All values below are estimates from a machine-learned model of what the named method would give, not calculations or measurements. Some random noise has been added.

Going by ML-HSE, the binding energy (positive if they attract) (between neutral defects) for the zirconium-hafnium pair (Zr_{i}–Hf_{Ge}) in zincblende Si0.5Ge0.5 (F-43m, no. 216, ordered alloy) should be about 1.3 eV.
Using ML-HSE, we find that the binding energy (positive if they attract) (between neutral defects) for the V_O-Ru_Sr associate in tetragonal strontium titanium trioxide (I4/mcm, tetragonal) is 1.34 eV.
For N on As's site next to interstitial Ru in cubic BAs (F-43m), the E_bind (> 0 is attractive) for neutral defects at the ML-HSE level of theory is 2.6 eV.
When Ti in an interstitial position adjacent to N at the As position in cubic boron arsenide is treated with ML-HSE, the binding energy (positive if they attract) (between neutral defects) is 2.3 eV.
If you need the work of separation (relaxed separated slabs minus the joined interface, per unit area, with the impurity on its preferred side) for the Pd(111)/rutile-structured TiO2(101) boundary decorated with chlorine at a coverage of 0.53 ML (remark: this method failed a lab check: a work of adhesion's change between two substrates), ML-r²SCAN+rVV10 gives 0.4 J/m2.
Q: What is the ML-r²SCAN+rVV10 relaxed adhesion energy (work per area to split the interface, minimized over which surface keeps the impurity) for a film of Pt(001) on O-terminated PdCoO2(0001) with 12.2 atoms/nm² of sulfur at the interface (remark: this method has passed no lab check, and failed one on pairs that react)? A: 0.3 J/m2.
Entry for one chlorine atom in an interstitial position at the plane of contact between Sn and Si(001) (remark: an idealized interface): ML-r²SCAN segregation energy (minimum dopant energy over interface sites minus its energy within the semiconductor) = -4.2 eV.
For interstitial Pt next to interstitial S in wurtzite GaN (P63mc), the E_bind (energy cost of separating the pair) for neutral defects at the ML-HSE level of theory is 3.4 eV.
The ML-HSE value of the binding energy (positive if they attract) (between neutral defects) for interstitial H next to interstitial Ni in α-Al2O3 (R-3c) is 1.14 eV.
Note that the ML-r²SCAN segregation energy per atom (most stable interface position minus a position inside the semiconductor) for a single phosphorus atom replacing Si at the interface of Si(110) with an overlayer of Gd3Si5 (AlB2 type with ordered vacancies) (remark: an idealized interface) is -1.52 eV.
Going by ML-r²SCAN+rVV10, the work of separation after relaxation for Na(110) in contact with Sc2O3(110) across an interface containing chlorine at a dose of 8.8e14 cm^-2 (remark: this method failed a lab check: a work of adhesion's change between two substrates) should be 0.8 J/m2.
Estimated relaxed adhesion energy (work per area to split the interface, minimized over which surface keeps the impurity) for Rh(001) on polar orthorhombic hafnia-structured HfO2(100) with 10.9 atoms of chlorine per square nanometre where the two meet (remark: not checked against measurements) (ML-r²SCAN): 0.4 J/m2.
ML-r²SCAN predicts the relaxed work of adhesion for C49-structured TiSi2(001) covered first with boron at 0.75 monolayer coverage and then with Al(001) (remark: not checked against measurements) to be 2.0 J/m2.
Next is magnesium occupying one Ge site at the junction of Sb and Ge(110) (remark: an idealized interface), where ML-r²SCAN puts the bulk-to-interface transfer energy (dopant energy at the best interface site minus that in the semiconductor) at -0.6 eV.
The entry for a vacancy whose nearest neighbours include three Sn and one Mg in silicon records the ML-HSE total binding energy (fully separated minus clustered, neutral charge states throughout) as 4.4 eV.
For an interstitial tantalum atom at the boundary between Ge(110) and a film of Lu3Si5 (remark: an idealized interface), the bulk-to-interface segregation energy expected from ML-r²SCAN is -2.3 eV.
